Estimates, from a fitted model

For each compound: ML-estimated band gap [eV]; ML-estimated thermal conductivity k [W/m·K]; ML-estimated coefficient of linear thermal expansion [10⁻⁶/K]; ML-estimated polycrystalline Young's modulus [GPa]
Ag2MnGeS4 is 2.3 0.64 6.4 47
AsBiRu is 0.26 6.0 10.0 180
Ca2AuBr7 is 2.0 0.62 26.9 17
Si0.19Ge0.81 is 0.9 22.7 5.5 130
CsNaZrSe3 (Cmcm) is 1.7 0.68 24.2 35
CuRb(PSe4)2 is 1.7 0.90 21.0 23
LaAsSe4 is 1.5 1.10 13.5 42
Na0.98Fe0.49Co0.51O2 is 1.7 7.6 9.3 180
K4Mn0.08Cd0.92P2 is 1.4 1.44 29.5 21
NbTlSe3 is 0.55 0.61 16.2 44
Sn0.28Te0.3Pb0.72Se0.7 is 0.09 0.98 20.6 64
Na3NO3 is 2.0 2.01 32.4 42
SrNb0.15Ta0.85O2N is 2.2 3.25 9.0 280
Ce2Cd6In3P9 is 0.8 2.34 10.2 78
Ba2ScOsO6 is 1.4 4.36 8.2 210
InAs0.02Sb0.98 (F-43m) is 0.17 9.0 5.0 55
NiTaPO2 is 0.8 4.83 8.8 230
KYZr0.08Ge0.92S4 is 3.0 1.40 17.1 39
Nb2GeO6 is 2.2 2.62 6.0 160
InH6Cl3O2.96P0.04 (P2_1/c) is 5.2 1.37 28.2 21
La1.37Y0.63O3 is 5.2 4.01 9.6 140
BiSeO is 0.78 1.19 15.3 59
InAs0.23P0.77 is 1.2 17.0 5.0 80
Tl3Nb2AsSe11 is 1.2 0.58 19.4 29
AuSn0.8In4.2Te8 is 0.60 0.78 10.6 38
Ca2MgMoO6 (I4/m) is 2.7 3.49 11.7 190
LiYBr4 is 5.2 0.88 28.1 23
Ba2Hg0.8Zn0.2S3 is 2.5 0.67 14.1 57
Ba2SnSe2S0.6O1.4 is 2.1 0.93 13.5 49
Zn6GaAs5 is 1.0 2.90 12.3 90
ErPSe is 1.0 2.34 11.8 120
Li4.4Tl0.6ReO6 is 2.4 1.62 22.8 100